Machine-learning estimates, not calculations

Crystal & Method & Remark & W$_{sep}$ [J m⁻²] \\
\hline
NiF$_{2}$(100) [P4$_{2}$/mnm] with a ZnSiAs$_{2}$(110) [I$\bar{4}$2d] overlayer & surrogate r2SCAN+rVV10 & - & 0.33 \\
LuPO$_{4}$(100) [I4$_{1}$/amd] with a CaSO$_{4}$(100) [Cmcm] overlayer & surrogate r2SCAN+rVV10 & - & 1.28 \\
P213 CoSi(100) on P63/mmc Zr2N2S(0001) & surrogate r2SCAN+rVV10 & this method failed a lab check: work of separation & 2.05 \\
SmRh(111) [Pm$\bar{3}$m] with a Pd$_{4}$S(100) [P$\bar{4}$2$_{1}$c] overlayer & surrogate r2SCAN+rVV10 & - & 3.56 \\
Cu(111)–BaF$_{2}$(110) interface & surrogate r2SCAN+rVV10 & this method failed a lab check: a work of adhesion's change between two substrates & 0.38 \\
Sr(111)–LaGaO$_{3}$(100) interface & surrogate r2SCAN+rVV10 & this method failed a lab check: a work of adhesion's change between two substrates & 1.87 \\
AgI(100) [F$\bar{4}$3m] with a Sr$_{4}$P$_{2}$O(001) [I4/mmm] overlayer & surrogate r2SCAN+rVV10 & - & 0.9 \\
Im-3m Nb(110) on Pbcn CaNb2O6(010) & surrogate r2SCAN+rVV10 & this method failed a lab check: work of separation & 2.02 \\
K$_{2}$SnCl$_{6}$(100) [Fm$\bar{3}$m] with a Co(100) [Fm$\bar{3}$m] overlayer & surrogate r2SCAN+rVV10 & this method failed a lab check: work of separation & 0.39 \\
Sc(0001)–NbN(110) interface & surrogate r2SCAN+rVV10 & this method has passed no lab check, and failed one on pairs that react & 4.15 \\
LaS(100) [Fm$\bar{3}$m] with a FePd(101) [P4/mmm] overlayer & surrogate r2SCAN+rVV10 & - & 1.92 \\
Y(0001)–YF$_{3}$(111) interface & surrogate r2SCAN+rVV10 & this method failed a lab check: a work of adhesion's change between two substrates & 1.21 \\